Approximate values from a learned model for real and hypothetical materials (not calculations).

ML-r²SCAN gives TlSe3H6F (space group R-3) a second-order elastic constant C11 of 18 GPa. ML-r²SCAN predicts that RuHf6Si2 (space group P-62m) has a second-order elastic constant C11 of 228 GPa. ML-r²SCAN predicts that Ga3CoY2 (space group P63/mmc) has a second-order elastic constant C11 of 161 GPa. ML-r²SCAN gives Cu2Hf5Nd2Ge5 (space group I41md) a second-order elastic constant C11 of 210 GPa. ML-r²SCAN predicts that Ga2GdSnO6 (space group C2/c) has a second-order elastic constant C11 of 202 GPa. ML-r2SCAN+rVV10 gives TaGaAs3 (space group P21/m) a second-order elastic constant C11 of 152 GPa. ML-r²SCAN gives Ru4MnZr3 (space group Pmmm) a second-order elastic constant C11 of 323 GPa. ML-r²SCAN predicts that CaRh4Si2O12H2 (space group P21) has a second-order elastic constant C11 of 291 GPa. ML-r²SCAN gives CsBiV4O12 (space group P21) a second-order elastic constant C11 of 62 GPa. ML-r²SCAN gives YCOS2 (space group C2/m) a second-order elastic constant C11 of 120 GPa. ML-r²SCAN predicts that TaFe2As (space group Fm-3m) has a second-order elastic constant C11 of 328 GPa. ML-r²SCAN gives Ti4Zr5SiSbC6 (space group P-3m1) a second-order elastic constant C11 of 357 GPa. ML-r2SCAN+U predicts that MgTiMo(PO4)3 (space group Cc) has a second-order elastic constant C11 of 207 GPa. ML-r²SCAN gives RhAg4Hf (space group F-43m) a second-order elastic constant C11 of 193 GPa. ML-r²SCAN gives Al3LuO6 (space group Cmcm) a second-order elastic constant C11 of 357 GPa. ML-r²SCAN gives YAgGa (space group Imm2) a second-order elastic constant C11 of 154 GPa.